Estimates, from a fitted model

# ML-estimated band gap E_g [eV]; ML-estimated melting temperature [K]
TlAgSeS: 1.1, 809
Pb3MgMnO6: 1.7, 1321
Ca<sub>3</sub>Ti<sub>2</sub>N<sub>4</sub>: 1.4, 2037
CuHO₁₄V₅ (No. 14): 1.8, 1039
SmC₀.₀₂N₀.₉₈: 1.3, 2743
Lu<sub>0.6</sub>In<sub>0.4</sub>N (Fm-3m, #225): 2.1, 2106
Cs0.9Rb0.1AuBr3: 1.5, 732
Sn<sub>2</sub>I<sub>2</sub>O: 1.9, 723